{"compound": "triclinic PrB2O4Cl", "space_group": "P-1", "method": "ML-hybrid DFT (HSE06)", "remark": "4f levels left out", "estimated bandgap [eV]": 6.7}
{"compound": "interface between In(101) and tugarinovite-structured MoO2(100)", "method": "ML-r2SCAN+rVV10", "remark": "this method failed a lab check", "W_sep [J m⁻²]": 0.9}
{"compound": "quadruple perovskite SrCu3Sn4O12", "method": "ML-hybrid DFT (HSE06)", "optical dielectric constant": 4.3}
{"compound": "monoclinic Ag8In3", "space_group": "C2/m", "system": "(1 0 0) face", "method": "ML-DFT (r2SCAN)", "WF [eV]": 4.3}
{"compound": "MgZnSi2P4", "space_group": "I-4", "method": "ML-hybrid DFT (HSE06)", "optical dielectric constant": 8}
{"compound": "monoclinic Mg8CuPt2", "space_group": "C2/m", "method": "ML-DFT (r2SCAN)", "formation energy per atom [eV per atom]": -0.4}
{"compound": "amorphous Si45Se30S25", "method": "ML-r2SCAN+rVV10", "remark": "a learned potential made the glass", "formation energy [eV per atom]": -0.4}
{"compound": "ScAu on ZnO(0001)", "method": "ML-DFT (r2SCAN)", "interfacial energy per unit area (γ_int) [J m⁻²]": -4.1}
{"compound": "Re2P/SiGe(100) stack", "method": "ML-r2SCAN with HSE06 band edges", "remark": "this method failed a lab check", "n-type SBH [eV]": 0.7}
{"compound": "CsSr2Be6Sb2As3", "space_group": "P-62m", "method": "ML-r2SCAN+rVV10", "hole effective mass [mₑ]": 0.3}
{"compound": "La5Si3/H-terminated diamond(100) stack", "method": "ML-r2SCAN with HSE06 band edges", "remark": "this method failed a lab check", "n-type SBH [eV]": 3.5}
{"compound": "cubic Ag3CrO4Cl", "space_group": "P-43m", "method": "ML-DFT (r2SCAN)", "optical dielectric constant": 5.2}
{"compound": "cubic Pb(100)/orthorhombic GeS(100) interface", "method": "ML-r2SCAN+rVV10 with HSE06 band edges", "remark": "this method failed a lab check", "n-type SBH [eV]": 0.6}
{"compound": "MgHf on amorphous SiO2", "method": "ML-DFT (r2SCAN)", "remark": "a learned potential made the glass; this method failed a lab check", "effective work function (EWF) [eV]": 3.3}
{"compound": "Y2NiSnSe6", "space_group": "Pbcn", "method": "ML-r2SCAN+rVV10", "B0 [GPa]": 68}
{"compound": "monoclinic Li3Fe2F7", "space_group": "C2/c", "system": "T = 300 K", "method": "ML-r2SCAN+U", "phonon thermal conductivity of the isotopically pure crystal [W/m·K]": 2.4}
{"compound": "cubic RbF(100) on an orthorhombic YF3(010) substrate", "method": "ML-r2SCAN+rVV10 with HSE06 band edges", "valence band lineup (film measured from the substrate) [eV]": 1.4}
{"compound": "SrCaSi", "space_group": "Pnma", "method": "ML-DFT (r2SCAN)", "remark": "without LO-TO splitting", "highest phonon wavenumber at q = 0 (without LO–TO splitting) [cm-1]": 245}
{"compound": "orthorhombic ZnMn11O16", "space_group": "C222", "system": "(0 1 1) face", "method": "ML-r2SCAN+U+rVV10", "IP [eV]": 5.0}
{"compound": "tetragonal Cu3InSe4", "space_group": "I-42m", "system": "(1 0 2) face", "method": "ML-DFT (r2SCAN)", "WF [eV]": 5.6}
{"compound": "monoclinic AgZnPO4", "space_group": "P2_1/c", "system": "Al-for-Zn substitution", "method": "ML-hybrid DFT (HSE06)", "remark": "further charges may be stable", "(+/0) level relative to the valence band maximum [eV]": 3.4}
{"compound": "interface between Cd(0001) and fluorite-structured SrF2(111)", "method": "ML-r2SCAN+rVV10 with HSE06 band edges", "n-type SBH [eV]": 3.2}
{"compound": "Cs2Hg2TeS2", "space_group": "Amm2", "method": "ML-r2SCAN+rVV10", "hole effective mass [mₑ]": 1.2}
{"compound": "Zr9In2Sn", "space_group": "P4/mmm", "method": "ML-DFT (r2SCAN)", "B0 [GPa]": 102}
{"compound": "cubic Ti3Bi", "space_group": "Pm-3n", "system": "(2 1 1) face", "method": "an ML model of the study of adsorption in HSE06+D4 (starting from r2SCAN's structures)", "adsorption energy of sulfur from HSE06 with the D4 dispersion correction [eV]": -3.9}
{"compound": "orthorhombic MnGa3", "space_group": "Cmcm", "system": "(0 4 1) face", "method": "ML-DFT (PBEsol)", "WF [eV]": 4.4}
{"compound": "orthorhombic NaZnGaF6", "space_group": "Imma", "method": "ML-DFT (r2SCAN)", "hole effective mass [mₑ]": 2.3}
{"compound": "amorphous SiO2-ZrO2-B2O3 (molar ratio 60.4:35.4:4.2)", "method": "ML-r2SCAN with HSE06's shift", "remark": "a learned potential made the glass; this method failed a lab check", "estimated Tauc optical gap [eV]": 5.8}
{"compound": "orthorhombic Mg2ZnSiS4", "space_group": "P2_12_12_1", "method": "ML-r2SCANh", "static dielectric constant": 8}
{"compound": "monoclinic Ag2InAsS4", "space_group": "Cm", "method": "ML-r2SCAN+rVV10", "remark": "without LO-TO splitting", "highest phonon wavenumber at q = 0 (without LO–TO splitting) [cm-1]": 360}
{"compound": "Pa3SnN4", "space_group": "P4/mmm", "method": "ML-DFT (r2SCAN)", "formation energy per atom [eV per atom]": -1.6}
{"compound": "monoclinic BaWTeO5F2", "space_group": "P2_1/c", "system": "S-for-F substitution, at the defect's most favorable μ limit", "method": "ML-r2SCAN with HSE06 band edges", "remark": "further charges may be stable", "E_form (EF at midgap) [eV]": 2.9}